Read every value below as a machine-learned estimate of what the stated method would give, not as a calculation or measurement. Some random noise has been added.

We consider a vacancy whose nearest neighbours include three S and one C in Si (Fd-3m) (remark: all defects neutral), for which the estimated HSE06 total cluster binding energy is about 9.1 eV.
For reference, the estimated HSE06 binding energy (cost of moving the two defects far apart, all species neutral) for Pt at a site normally held by Si paired with interstitial Sc at nearest-neighbour distance in SiGe, ordered as zinc blende (the real alloy is random) is 1.9 eV.
We report the estimated HSE06 binding energy for a single Na interstitial in the first coordination shell of a single Ca atom replacing Ge in germanium (remark: all defects neutral) as 1.55 eV.
Property: defect-pair binding energy; system: a pair of adjacent defects in silicon comprising substitutional Sr and the Mn_i defect (remark: all defects neutral); estimated HSE06 value: 2.9 eV.
Property: binding energy (separated minus paired, all defects neutral); system: silicon with an extra Ti atom between lattice sites sitting right next to Se on the Si sublattice; estimated HSE06 value: 0.5 eV.
Applied to the product of the Ta_i defect falling into a monovacancy in Ge (Fd-3m) (remark: all defects neutral), estimated HSE06 gives the defect-defect binding energy as 2.9 eV.
For a system consisting of the dopant-decorated vacancy Bi3SnV in germanium, the estimated HSE06 cluster binding energy (isolated neutral vacancy and dopants minus the neutral cluster) is about 5.0 eV.
When a defect pair in Si with Au on a host lattice site next to a single Br atom replacing Si (remark: all defects neutral) is treated with estimated HSE06, the pair binding energy is 2.1 eV.
For the dopant-decorated vacancy CMg3V in germanium, the estimated HSE06 total association energy (energy released when the vacancy and all dopants come together, all species neutral) is 2.6 eV.
Turning to an extra Pd atom between lattice sites trapped by a monovacancy with three N substituted in its first shell in Si (remark: all defects neutral), the estimated HSE06 interstitial trapping energy amounts to 1.86 eV.
We report the estimated HSE06 sequential binding energy (energy with which the preformed neutral cluster holds one further neutral interstitial) for a vacant site bordered by two Sn in substitutional positions in Si after capturing an interstitial Ni atom as about 2.5 eV.
With estimated HSE06, the neutral complex binding energy for Al at an interstitial site next to Sc occupying one Ge site in SiGe, ordered as zinc blende (the real alloy is random) is 3.5 eV.
The estimated HSE06 data give the binding energy (separated minus paired, all defects neutral) for the nearest-neighbour pair of Ni occupying one Ge site and C at an interstitial site in SiGe (F-43m) as 1.9 eV.
The value we adopt for the estimated HSE06 binding energy (energy released when two neutral defects form a neutral pair) of a single Ni atom replacing Si and interstitial Pd on neighbouring sites in Si is 1.9 eV.
As for a single Fe interstitial in the first coordination shell of the Ni interstitial in Ge (Fd-3m), the pair binding energy (neutral charge states, negative if unbound) with estimated HSE06 comes out at 1.1 eV.
Within estimated HSE06, the neutral-state binding energy for the F_Ge substitutional defect with Au on the Ge sublattice as its nearest neighbour in SiGe, ordered as zinc blende (the real alloy is random) comes to about 2.0 eV.
Using estimated HSE06, we find that the binding energy of the added interstitial for the defect in Si made by adding an extra Au atom between lattice sites to the InV complex (remark: all defects neutral) is 4.7 eV.
Next is the defect in silicon made by adding interstitial Zr to the Sn3V complex, where estimated HSE06 puts the incremental binding energy (separate cluster and interstitial minus the combined complex, all neutral) at 1.81 eV.
